Surrogate-model predictions for possibly hypothetical materials (not simulated directly)

ML-r²SCAN+rVV10 with HSE06 band edges run on cubic CdSe(100) deposited on InN(112̄0) finished: Ev(CdSe) - Ev(InN) = 0.02 eV
ML-r²SCAN+rVV10 with HSE06 band edges run on P-6m2 GaSe(0001) on P63mc ZnO(0001)A finished: Ev(GaSe) - Ev(ZnO) = 1.56 eV
ML-r²SCAN+rVV10 with HSE06 band edges run on HfSe₃(101̄) deposited on AlP(110) finished: Ev(HfSe₃) - Ev(AlP) = 1.14 eV
ML-r²SCAN+rVV10 with HSE06 band edges run on P4/nmm Bi2OS2(001) on P63mc ZnS(10-10) finished: Ev(Bi₂OS₂) - Ev(ZnS) = 0.48 eV
ML-r²SCAN+rVV10 with HSE06 band edges run on CaO(100) deposited on hexagonal MoTe₂(0001), coincidence cell 2 finished: Ev(CaO) - Ev(MoTe₂) = -0.46 eV
ML-r²SCAN+rVV10 with HSE06 band edges run on P41212 TeO2(110) on P-3m1 Pr2O3(01-11) (remark: 4f levels left out) finished: Ev(TeO₂) - Ev(Pr₂O₃) = 0.04 eV
ML-r²SCAN+rVV10 with HSE06 band edges run on HgI₂(001) deposited on hexagonal GaN(101̄0) finished: Ev(HgI₂) - Ev(GaN) = -0.15 eV
ML-r²SCAN+rVV10 with HSE06 band edges run on Fm-3m SrSe(100) on R-3m Ba3Nb2O8(0001) finished: Ev(SrSe) - Ev(Ba₃Nb₂O₈) = 2.81 eV
ML-r²SCAN+rVV10 with HSE06 band edges run on Bi₂OS₂(001) deposited on SiO₂(001) (I4̄2d) finished: Ev(Bi₂OS₂) - Ev(SiO₂) = 3.34 eV
ML-r²SCAN+rVV10 with HSE06 band edges run on Cu₂HgGeS₄(110) deposited on BaF₂(110) finished: Ev(Cu₂HgGeS₄) - Ev(BaF₂) = 3.92 eV
ML-r²SCAN+rVV10 with HSE06 band edges run on Bi₂Ti₄O₁₁(100) deposited on CdTe(110) finished: Ev(Bi₂Ti₄O₁₁) - Ev(CdTe) = -2.03 eV
ML-r²SCAN+rVV10 with HSE06 band edges run on MoO₃(100) deposited on NaCl(100), coincidence cell 2 finished: Ev(MoO₃) - Ev(NaCl) = -1.82 eV
ML-r²SCAN+rVV10 with HSE06 band edges run on Sc₂Si₂O₇(010) deposited on TiS₂(0001) finished: Ev(Sc₂Si₂O₇) - Ev(TiS₂) = -1.07 eV
ML-r²SCAN+rVV10 with HSE06 band edges run on Sr₂Ge(001) deposited on Si(100), coincidence cell 3 finished: Ev(Sr₂Ge) - Ev(Si) = 0.34 eV
ML-r²SCAN+rVV10 with HSE06 band edges run on BaZrO₃(100) deposited on MgNb₂O₆(100) finished: Ev(BaZrO₃) - Ev(MgNb₂O₆) = 1.18 eV
ML-r²SCAN+rVV10 with HSE06 band edges run on BaTiF₆(101̄0) deposited on Cs₂HgO₂(001) finished: Ev(BaTiF₆) - Ev(Cs₂HgO₂) = -5.57 eV
ML-r²SCAN+rVV10 with HSE06 band edges run on WS₂(0001) deposited on MgTe(112̄0), coincidence cell 3 finished: Ev(WS₂) - Ev(MgTe) = 0.43 eV
ML-r²SCAN+rVV10 with HSE06 band edges run on F-43m ZnSe(110) on I-42d ZnSiAs2(101), fit 2 finished: Ev(ZnSe) - Ev(ZnSiAs₂) = -0.84 eV
ML-r²SCAN+rVV10 with HSE06 band edges run on ZrSe₂(0001) deposited on PbTe(110) finished: Ev(ZrSe₂) - Ev(PbTe) = -0.71 eV
ML-r²SCAN+rVV10 with HSE06 band edges run on HgI₂(001) deposited on Rh₂O₃(001) finished: Ev(HgI₂) - Ev(Rh₂O₃) = 0.06 eV
ML-r²SCAN+rVV10 with HSE06 band edges run on P63/mmc WS2(0001) on P21/c As2Se3(010) finished: Ev(WS₂) - Ev(As₂Se₃) = 0.20 eV
ML-r²SCAN+rVV10 with HSE06 band edges run on I4/mmm SnF4(001) on F-43m AlSb(110) finished: Ev(SnF₄) - Ev(AlSb) = -5.20 eV
ML-r²SCAN+rVV10 with HSE06 band edges run on TeO₃(0001) deposited on Si(100) finished: Ev(TeO₃) - Ev(Si) = -2.75 eV
ML-r²SCAN+rVV10 with HSE06 band edges run on CaMg₂Sb₂(0001) deposited on ZnSe(110) finished: Ev(CaMg₂Sb₂) - Ev(ZnSe) = 1.21 eV
ML-r²SCAN+rVV10 with HSE06 band edges run on BaZnF₄(110) deposited on K₂Se(111) finished: Ev(BaZnF₄) - Ev(K₂Se) = -3.66 eV
ML-r²SCAN+rVV10 with HSE06 band edges run on P21/c Bi2O3(010) on Fm-3m SrTe(100) finished: Ev(Bi₂O₃) - Ev(SrTe) = -1.54 eV
ML-r²SCAN+rVV10 with HSE06 band edges run on Cs₂S(100) deposited on Ga₂Te₅(101) finished: Ev(Cs₂S) - Ev(Ga₂Te₅) = 0.30 eV
ML-r²SCAN+rVV10 with HSE06 band edges run on Se(101̄0) deposited on NiO(100) finished: Ev(Se) - Ev(NiO) = 0.46 eV
ML-r²SCAN+rVV10 with HSE06 band edges run on KNbO₃(010) deposited on Cu₂SiS₃(010) finished: Ev(KNbO₃) - Ev(Cu₂SiS₃) = -2.91 eV
ML-r²SCAN+rVV10 with HSE06 band edges run on P2/c Lu2WO6(001) on P63/mmc BN(0001) finished: Ev(Lu₂WO₆) - Ev(BN) = -1.54 eV
ML-r²SCAN+rVV10 with HSE06 band edges run on orthorhombic CaSnO₃(010) deposited on MgSiAs₂(001) finished: Ev(CaSnO₃) - Ev(MgSiAs₂) = -2.88 eV
ML-r²SCAN+rVV10 with HSE06 band edges run on ScNiSb(100) deposited on Se(101̄0) finished: Ev(ScNiSb) - Ev(Se) = 0.54 eV